Task: estimate the ML-HSE06+SOC result for In0.625Ga0.375As0.5625P0.4375/In0.25Al0.25Ga0.5As0.0625P0.9375, coherently strained to (001)-oriented GaAs (remark: this method failed a lab check).
Answer: conduction band offset of In0.25Al0.25Ga0.5As0.0625P0.9375 with respect to In0.625Ga0.375As0.5625P0.4375 0.44 eV

Task: estimate the ML-HSE06+SOC result for Cd0.0625Mg0.9375S/Al0.4375Ga0.5625As, coherently strained to (110)-oriented GaAs (remark: this method failed a lab check).
Answer: conduction band offset of Al0.4375Ga0.5625As with respect to Cd0.0625Mg0.9375S 0.04 eV

Q: What does ML-HSE06+SOC give for In0.125Al0.875N/Al0.625Ga0.375N, coherently strained to (0001)-oriented GaN (remark: this method failed a lab check)?
A: The conduction band offset of Al0.625Ga0.375N with respect to In0.125Al0.875N is 0.11 eV.

Task: estimate the ML-HSE06+SOC result for In0.125Ga0.875As0.8125P0.1875/In0.875Ga0.125P on Al0.75Ga0.25P(001) (remark: this method failed a lab check).
Answer: conduction band offset of In0.875Ga0.125P with respect to In0.125Ga0.875As0.8125P0.1875 -0.27 eV

Q: What does ML-HSE06+SOC give for Si0.40625Ge0.59375/Ge on GaAs(001) (remark: this method failed a lab check)?
A: The conduction band offset of Ge with respect to Si0.40625Ge0.59375 is 0.19 eV.

Q: What does ML-HSE06+SOC give for GaAs0.5625P0.4375/AlAs0.125Sb0.875 on InP(001) (remark: this method failed a lab check)?
A: The conduction band offset of AlAs0.125Sb0.875 with respect to GaAs0.5625P0.4375 is 0.46 eV.

Task: estimate the ML-HSE06+SOC result for ZnO/In0.4375Ga0.5625N, coherently strained to (0001)-oriented GaN (remark: this method failed a lab check).
Answer: conduction band offset of In0.4375Ga0.5625N with respect to ZnO -0.64 eV

Task: estimate the ML-HSE06+SOC result for Si0.5625Ge0.4375/In0.0625Al0.75Ga0.1875Sb0.8125P0.1875, coherently strained to (001)-oriented Si0.375Ge0.625 (remark: this method failed a lab check).
Answer: conduction band offset of In0.0625Al0.75Ga0.1875Sb0.8125P0.1875 with respect to Si0.5625Ge0.4375 0.06 eV